None of the values below was calculated or measured; each is a machine-learned estimate of what the named method would yield. Some random noise has been added.

Result for the Sn(100)/Mo2N(101) (anti-anatase type) junction incorporating 1.3e15 F atoms per square centimetre (remark: this method has passed no lab check, and failed one on pairs that react), surrogate r2SCAN+rVV10 level, interfacial work of separation (both surfaces relaxed, impurity retained by the one that binds it more strongly): about 0.7 J/m2.
If surrogate r2SCAN is used for Au(001) on HfGeO4(001) (scheelite type) with 0.62 ML of H trapped beneath the film (remark: not checked against measurements), the resulting work of separation after relaxation is about 0.2 J/m2.
For the Ir(001)/IrO2(101) (rutile type) interface after the addition of N at 0.80 monolayer coverage (remark: this method has passed no lab check, and failed one on pairs that react), the interfacial work of separation (both surfaces relaxed, impurity retained by the one that binds it more strongly) expected from surrogate r2SCAN+rVV10 is 1.0 J/m2.
Turning to SnO2(101) (rutile type) coated with Sn(100), with 0.58 ML of Mn at the boundary (remark: this method failed a lab check: a work of adhesion's change between two substrates), the surrogate r2SCAN+rVV10 work of separation amounts to 1.36 J/m2.
The surrogate r2SCAN relaxed adhesion energy (work per area to split the interface, minimized over which surface keeps the impurity) for the Ni(111)/PtCoO2(01-12) (delafossite type) boundary decorated with C impurities at 1.0e15 cm⁻² (remark: not checked against measurements) is about 1.1 J/m2.
For the Ag(001)/Mo2C(111) (ζ-Fe2N type) interface after the addition of Cr at a dose of 7.1e14 cm^-2 (remark: this method has passed no lab check, and failed one on pairs that react), the work of separation after relaxation at the surrogate r2SCAN+rVV10 level of theory is 2.60 J/m2.
The relaxed work of adhesion that surrogate r2SCAN+rVV10 assigns to the interface between Ag(111) and SiO2(101) (α-cristobalite structure) containing Ti at a dose of 1.3e15 cm^-2 (remark: this method failed a lab check: a work of adhesion's change between two substrates) is 2.2 J/m2.
At the surrogate r2SCAN level, the work of separation for Au(001) deposited over C at 4.0 atoms per nm² on Y2SiO5(-111) (X2 oxyorthosilicate type) (remark: not checked against measurements) is 0.1 J/m2.
The table lists the surrogate r2SCAN relaxed work of separation (impurity left on the energetically preferred surface) for NiAl(110)/Ni2B(112) (CuAl2 type) with S at 0.40 monolayer coverage between film and substrate (remark: not checked against measurements) as about 1.1 J/m2.
For the Ru(0001)/IrSi(011) (MnP type) stack with 7.0e14 H atoms per square centimetre between the layers (remark: this method has passed no lab check, and failed one on pairs that react), the impurity-modified work of separation at the surrogate r2SCAN+rVV10 level of theory is 3.31 J/m2.
Applied to the interface between NiAl(110) and Sc-ended ScB2(11-21) (aluminium diboride type) containing a sheet density of 7.2e14 Cl atoms per cm² (remark: not checked against measurements), surrogate r2SCAN gives the relaxed film-substrate work of separation as 0.0 J/m2.
This section concerns Sn(100)/TiSi(001) (FeB type) with 8.5 atoms/nm² of Cl between film and substrate (remark: this method has passed no lab check, and failed one on pairs that react), whose relaxed separation work (lower of the values for leaving the impurity on the film or on the substrate) in surrogate r2SCAN+rVV10 is 0.43 J/m2.
